Machine-learned estimates follow: all values approximate what the named method would give, and none is a calculation or measurement. Some random noise has been added.

The ML-predicted HSE06 prediction for the neutral binding energy (referenced to the two isolated neutral defects, positive if pairing is favoured) of Al2O3 (R-3c) with N at an interstitial site sitting right next to one Ru atom in an interstitial position is 5.0 eV.
Applied to the complex formed when the Pd interstitial joins a vacancy whose nearest neighbours include two P in Si (Fd-3m) (remark: all defects neutral), ML-predicted HSE06 gives the binding energy of the added interstitial as 4.0 eV.
Note on a single C atom replacing Ga paired with one Hf atom in place of a host In atom at nearest-neighbour distance in InGaAs2: pairing energy (isolated neutral defects minus neutral pair, positive if bound) with ML-predicted HSE06 is 0.1 eV.
In ML-predicted r2SCAN, the interfacial segregation energy (energy at the preferred interface site, taking the semiconductor interior as zero) associated with the Ge-on-Si substitution where ZrGe (FeB type) meets Si(111) (remark: an idealized interface) is 0.0 eV.
The ML-predicted HSE06 prediction for the binding energy of substitutional Zn next to Mg at a site normally held by Ge in Ge (Fd-3m) (remark: all defects neutral) is 0.76 eV.
According to ML-predicted HSE06, the capture energy (drop in energy on adding one neutral interstitial to the neutral cluster) for Si containing Ta at an interstitial site attached to the BeV cluster equals 3.21 eV.
The ML-predicted r2SCAN value of the relaxed work of separation (cost per unit area of detaching the film, with the impurity on the more favourable face) for an interface holding a sheet density of 8.3e14 F atoms per cm² between Pt(111) and Pt-ended delafossite-type PtCoO2(0001) (remark: not checked against measurements) is about 1.36 J/m2.
Method: ML-predicted r2SCAN; property: work of adhesion (energy per area to part the interface into relaxed surfaces, leaving the impurity where the energy is lower); structure: the Ag(111)/HfO2(001) (baddeleyite structure) boundary decorated with B at 4.4 atoms per nm² (remark: not checked against measurements); value: about 0.6 J/m2.
ML-predicted r2SCAN | Fe at an interstitial site at the buried interface of ZrSi (FeB type)-covered Ge(111) (remark: an idealized interface) | segregation energy (energy change on moving the dopant from inside the semiconductor to its most stable interface site) | -3.0 eV
Question: For an extra Pt atom between lattice sites located at the Si(111)/Yb boundary (remark: an idealized interface), what is the segregation energy per dopant atom in ML-predicted r2SCAN? Answer: -3.38 eV.
At the ML-predicted r2SCAN level, the interfacial work of separation (both surfaces relaxed, impurity retained by the one that binds it more strongly) for the Ni(001)/SiC(110) (zinc blende structure) stack with 7.5 atoms/nm² of H between the layers (remark: not checked against measurements) is about 2.41 J/m2.
For reference, the ML-predicted HSE06 pair stabilization energy (energy saved by combining two neutral defects into a neutral complex) for the nearest-neighbour pair of substitutional Se on the As site and the Ge_Ga substitutional defect in zinc-blende GaAs is about -0.13 eV.
